CrSi on Si(110), with segregated Ti | ML-r2SCAN with HSE06 band edges (remark: this method failed a lab check) | E_c − E_F at the interface: 0.42 eV
MoNi₄–InAlAs₂(001) interface | ML-r2SCAN with HSE06 band edges (remark: this method failed a lab check) | E_c − E_F at the interface: 0.64 eV
TaPd2 on InGaP2(001) | ML-r2SCAN with HSE06 band edges (remark: this method failed a lab check) | E_c − E_F at the interface: 0.82 eV
AuCu–InGaP₂(001) interface | ML-r2SCAN with HSE06 band edges (remark: this method failed a lab check) | E_c − E_F at the interface: 0.96 eV
Ni₄B₃–4H-SiC(0001) interface | ML-r2SCAN with HSE06 band edges (remark: this method failed a lab check) | E_c − E_F at the interface: 1.58 eV
ReSi–β-Ga₂O₃(001) interface | ML-r2SCAN with HSE06 band edges (remark: this method failed a lab check) | E_c − E_F at the interface: 0.28 eV
ScAu–GaAs(100) interface | ML-r2SCAN with HSE06 band edges (remark: this method failed a lab check) | E_c − E_F at the interface: 0.32 eV
FeGe–Ge(100) interface | ML-r2SCAN with HSE06 band edges (remark: this method failed a lab check) | E_c − E_F at the interface: 0.57 eV
ScNi on BP(001) | ML-r2SCAN with HSE06 band edges (remark: this method failed a lab check) | E_c − E_F at the interface: 0.79 eV
Ti₂Pd₃–InAlAs₂(001) interface | ML-r2SCAN with HSE06 band edges (remark: this method failed a lab check) | E_c − E_F at the interface: 0.54 eV
HfSn–InAs(110) interface | ML-r2SCAN with HSE06 band edges (remark: this method failed a lab check) | E_c − E_F at the interface: -0.56 eV
ScNiGa₂–Ge(100) interface | ML-r2SCAN with HSE06 band edges (remark: this method failed a lab check) | E_c − E_F at the interface: 0.32 eV
AgZn on O-terminated diamond(110) | ML-r2SCAN with HSE06 band edges (remark: this method failed a lab check) | E_c − E_F at the interface: 3.48 eV
YAu–diamond(110) interface | ML-r2SCAN with HSE06 band edges (remark: this method failed a lab check) | E_c − E_F at the interface: 4.28 eV
TiCu–Ge(100) interface | ML-r2SCAN with HSE06 band edges (remark: this method failed a lab check) | E_c − E_F at the interface: 0.45 eV
NiZn on Si(111), with segregated Sn | ML-r2SCAN with HSE06 band edges (remark: this method failed a lab check) | E_c − E_F at the interface: 0.47 eV